According to ML-r2SCAN+rVV10 with HSE06 band edges, As_Se in monoclinic Mg₃Te₂Se in No. 9 (Δμ at the growth limit of lowest defect ΔH_f) (remark: further charges may be stable) has a formation energy with Fermi level in mid gap of 0.59 eV.